an ML model of a dielectric-dependent hybrid with spin–orbit coupling predicts that the LaSc₀.₇₅Al₀.₂₅O₃/PbSnO₃ interface on a (001) LaScO₃ substrate (remark: this method failed a lab check) has a CBM of PbSnO₃ relative to LaAl₀.₂₅Sc₀.₇₅O₃ of -2.62 eV.